Approximate values from a learned model for real and hypothetical materials (not calculations)

[ML-r²SCAN+rVV10] Pt(111) on YB6(111) (calcium hexaboride structure) (remark: this method failed a lab check): interface separation energy = 3.37 J/m2
[ML-r²SCAN+rVV10 with HSE06 band edges] monolayer WSe2 on Rh(111) (remark: this method failed a lab check): n-type SBH = 0.98 eV
[ML-r2SCAN] Zr4GeSb7 [Pm], (1 0 -1) surface plane: Ead of H using r²SCAN = -0.13 eV
[ML-r2SCAN] Sr2Ag6Ga3 [C2/m]: ΔHf = -0.23 eV per atom
[ML-r²SCAN+rVV10] Sc7Zr2S11 [C2/m], (1 1 -1) surface plane: surface energy γ = 0.80 J/m2
[ML-r2SCAN] amorphous B28Fe62Ta10 alloy (remark: a learned potential made the glass; the modulus is about 15% above a fully relaxed glass's): elastic modulus = 197 GPa
[ML-r2SCAN] ErZn12 on 6H-SiC(0001): γ_int = 1.88 J/m2
[ML-HSE06] Ag2CaSiTe2S2 [C2], (1 1 -1) surface plane, from the bulk band edges: E_vac − E_VBM = 5.37 eV